Formula & Space group & Case & Theory & Phonon thermal conductivity of the isotopically pure crystal [W/(m·K)] \\
\hline
SrGe2O4 & P-1 & at 300 K & ML-r²SCAN & 4.4 \\